Properties predicted by machine learning for materials that may not exist:

ML-r2SCAN+rVV10 with HSE06 band edges run on Ir (001)/SrMoO₄ (001) (scheelite structure) interface finished: φBn = 1.40 eV